Neural-network predictions for real and hypothetical materials (not simulated directly)

ML-r2SCAN + SOC gives YScN2 (space group P4/mmm) a k-linear spin-splitting coefficient of the valence band of 0.0000 eV Å. ML-r2SCAN + SOC gives C8H7IFNO (space group P21/c) a k-linear spin-splitting coefficient of the valence band of 0.0000 eV Å.